Surrogate-model predictions

{"formula": "rutile TiO₂", "case": "tungsten diffusing interstitially, q = +4", "xc": "surrogate HSE06", "migration barrier [eV]": 1.81}
{"formula": "zircon-type HfSiO₄", "case": "migration of the Te_O–V_O pair, q = +2", "xc": "ML-estimated r2SCAN", "migration barrier [eV]": 3.54}